Estimates, from a fitted model

Columns: ML-estimated band gap [eV]; ML-estimated mean atomic volume [Å³]
KAl1.2Te0.8O6 | 4.1 13.70
Sn₂InKSe₆ | 1.8 29.7
ErCaLiTe₃ (Cmcm) | 2.1 29.0
Ba3SmRu2N9 | 0.8 16.26
Mo₄Tb₂Sr₂O₁₃ | 0.62 12.61
Ag₂MgSiSe₄ | 2.5 24.5
Ga₄LaKSe₈ | 2.6 26.5
ZnP₁.₈As₀.₂ | 1.8 20.0
Cu₀.₉₄Co₀.₀₆BiSO | 1.1 16.38
Zn₂Gd₂Si₀.₉₈Ge₀.₀₂O₇ | 5.3 12.35
Ca₂SiTe₂Se₂ | 1.8 28.7
selenium monoxide | 3.1 18.76
BaTi₀.₀₃Zr₀.₉₇O₃ | 4.4 14.62
Ca0.95Cu2Mg0.05S2 | 2.6 17.38
AsSeCl₉ (Ima2) | 2.8 28.0
In₂Se₁.₄Te₁.₆ | 1.3 33.2
GaLa₄PS₉ (P4₃2₁2) | 2.5 23.6
La₁.₈B₀.₂O₃ | 5.2 16.02
BeSiP₂ | 2.0 16.54
Zn₂AlInO₅ | 3.6 11.44
thallous triiodide | 1.5 41.3
Sr₃Ca₂F₂O₄ (I4/mmm) | 6.3 15.97
Pd₂La₂O₇ | 1.3 13.00
Cu₂ZnSn₀.₉₅Ge₀.₀₅S₄ | 1.5 19.94